Values estimated by a neural network for materials that may not exist (not first-principles results).

| crystal | functional | remark | ΔE_form [eV per atom] |
|---|---|---|---|
| a-Hf23.3P8.6O68.1 | ML-r²SCAN+rVV10 | a learned potential made the glass | -3.36 |
| amorphous nickel-carbon-nitrogen-hydrogen (48 at.% Ni, 23 at.% C, 21 at.% N and 8 at.% H, ρ = 2.366 g/cm³) | ML-r²SCAN+rVV10 | a learned potential made the glass | 0.22 |
| iron-cobalt-tantalum-tungsten metallic glass (37 at.% Fe, 36 at.% Co, 22 at.% Ta and 5 at.% W) | ML-r2SCAN | a learned potential made the glass | 0.11 |
| amorphous Ge73Nb20W7 oxide | ML-r²SCAN+rVV10 | a learned potential made the glass | -1.99 |
| amorphous magnesium-arsenic-selenium-sulfur (8 at.% Mg, 30 at.% As, 54 at.% Se and 8 at.% S) | ML-r²SCAN+rVV10 | a learned potential made the glass | -0.17 |
| a-ITZO (Zn:In:Sn = 64:31:5) | ML-r²SCAN+rVV10 | a learned potential made the glass | -1.63 |
| amorphous Nb56Cu44 oxide | ML-r²SCAN+rVV10 | a learned potential made the glass | -2.36 |
| zirconium-tantalum metallic glass (73 at.% Zr and 27 at.% Ta) | ML-r2SCAN | a learned potential made the glass | 0.18 |
| a-Ge29.6In4.4O65.9 | ML-r²SCAN+rVV10 | a learned potential made the glass | -1.70 |
| a-Si24.3Ga9.8Al1.1O64.9 | ML-r²SCAN+rVV10 | a learned potential made the glass | -2.68 |
| a-Hf27.3Lu11.7O39.1N22 | ML-r²SCAN+rVV10 | a learned potential made the glass | -2.99 |
| amorphous W73P19Ni8 | ML-r2SCAN | a learned potential made the glass | 0.16 |
| a-Te24.6W6.5O68.8 | ML-r²SCAN+rVV10 | a learned potential made the glass | -1.38 |
| a-Hf22.1Ti7.5Al4.4O65.9 | ML-r²SCAN+rVV10 | a learned potential made the glass | -3.59 |
| amorphous silver-tellurium-selenium (31 at.% Ag, 57 at.% Te and 12 at.% Se) | ML-r²SCAN+rVV10 | a learned potential made the glass | 0.03 |
| a-SiB0.639 (ρ = 2.336 g/cm³) | ML-r²SCAN+rVV10 | a learned potential made the glass | 0.31 |
| a-Si19.5Al18O54.9N7.5 | ML-r²SCAN+rVV10 | a learned potential made the glass | -2.79 |
| amorphous zirconium-germanium-antimony-selenium (16 at.% Zr, 39 at.% Ge, 28 at.% Sb and 17 at.% Se) | ML-r²SCAN+rVV10 | a learned potential made the glass | -0.20 |
| a-Ge33Ca2.5O56.8N7.7 | ML-r²SCAN+rVV10 | a learned potential made the glass | -1.62 |
| a-Ti11.4Y8.4Zr7.4Nb6.4O66.3 | ML-r²SCAN+rVV10 | a learned potential made the glass | -3.46 |
| amorphous As14Si10Se40S36 | ML-r²SCAN+rVV10 | a learned potential made the glass | -0.14 |
| a-Zn21.2Sn13.7Ga6.6O58.5 | ML-r²SCAN+rVV10 | a learned potential made the glass | -1.72 |
| copper-zinc metallic glass (63 at.% Cu and 37 at.% Zn) | ML-r2SCAN | a learned potential made the glass | -0.01 |
| amorphous Zn80Sn13As7 oxide | ML-r²SCAN+rVV10 | a learned potential made the glass | -1.62 |
| amorphous tungsten-gold-nitrogen (50 at.% W, 11 at.% Au and 39 at.% N) | ML-r2SCAN | a learned potential made the glass | 0.04 |
| amorphous strontium-silicon-arsenic-sulfur (15 at.% Sr, 11 at.% Si, 45 at.% As and 29 at.% S) | ML-r²SCAN+rVV10 | a learned potential made the glass | -0.56 |
| amorphous Hf35Mg29Al22Zr14 oxide | ML-r²SCAN+rVV10 | a learned potential made the glass | -3.43 |
| iron-niobium-boron-phosphorus metallic glass (56 at.% Fe, 7 at.% Nb, 31 at.% B and 6 at.% P) | ML-r2SCAN | a learned potential made the glass | -0.09 |
| a-Hf22.7Al10.6Sc2.1O64.5 | ML-r²SCAN+rVV10 | a learned potential made the glass | -3.60 |
| amorphous S43W26Te31 | ML-r²SCAN+rVV10 | a learned potential made the glass | -0.32 |
| amorphous Si55Sr25Zr20 oxide | ML-r²SCAN+rVV10 | a learned potential made the glass | -3.23 |
| a-Al21B10.5Si10.5O37.1N20.9 | ML-r²SCAN+rVV10 | a learned potential made the glass | -2.26 |